Machine-learning estimates for known or invented materials (not calculations).

silicon aluminum magnesium oxide glass (Si0.87Al0.08Mg0.05O1.91) was studied in ML-DFT (r2SCAN) (remark: a learned potential made the glass), where its form. energy equals -2.92 eV atom⁻¹.
Within ML-DFT (r2SCAN), SiYSrON glass (18.9 at.% Si, 18.5 at.% Y, 2.8 at.% Sr, 42.4 at.% O and 17.3 at.% N) (remark: a learned potential made the glass) is found to have a form. energy of -2.80 eV atom⁻¹.